Estimated by a model fitted to DFT

## β-Si3N4, Sn on the Si sublattice next to K at a site normally held by Si
surrogate HSE06 results
remark: shallow levels aren't counted
transition level for 0/-1 relative to the VBM: 1.19 eV

## monoclinic HfO2 (space group P21/c), boron at a hafnium site paired with a P_O substitution
estimated HSE06 results
remark: shallow levels aren't counted
transition level above valence band (+2/-2): 3.07 eV